Estimates, from a fitted model

compound | ML-estimated bandgap [electron volts]
Ge3BN5, 3.77
Rb6Cu3As2Se2I14, 1.44
In$_2$Ba$_2$LiC$_4$N$_9$, 3.26
Hg9Zr3Sn2Se18.62S0.38, 1.20
Cs0.98K0.02Na2Sb, 0.78
Al2.1Ga0.9Ti0.0003N3, 5.01
SrNbF$_7$, 6.29
BiAgCl$_2$Se, 1.44
Zn$_8$Mn$_5$Sr$_6$Se$_{12}$S$_{10}$, 2.18
PdK$_2$I$_6$, 1.11
PtInTa, 1.20
Cd$_{0.3}$Ba$_{0.7}$F$_2$, 7.32
Y$_{1.99}$Ba$_{0.01}$O$_2$S, 4.74
AlP$_{0.58}$Sb$_{0.42}$, 1.79
PdSe$_{1.2}$S$_{0.8}$ (#61), 0.59
RbDyZnS3, 3.27
Zn$_{0.4}$Mn$_{0.6}$Te, 1.87
FeCl$_{1.25}$Br$_{0.75}$ (#164), 3.72
Ni$_3$BiAs$_3$O$_{12}$, 3.19
Ge$_{0.13}$TePb$_{0.87}$, 0.30
Mg$_{0.8}$Ni$_{0.2}$Cu$_2$O$_3$, 1.26
K$_3$PS$_3$, 3.53
Tl$_2$In$_2$TeO$_{0.3}$S$_{2.7}$, 1.73
In$_{0.3}$Ga$_{1.7}$HgSe$_4$, 1.88
Cu$_2$ZnSnS$_{2.4}$Se$_{1.6}$, 1.30
CsSnCl$_{0.7}$Br$_{2.3}$, 2.05
Cs2SrSe10, 1.70
Bi$_{0.4}$ISb$_{0.6}$Se, 1.45
Cd$_{0.9991}$V$_{0.0009}$Se, 1.76
Na$_2$P$_2$PtSe$_6$, 1.68
InSb0.02P0.98, 1.30
TaKSe$_2$O$_7$, 4.52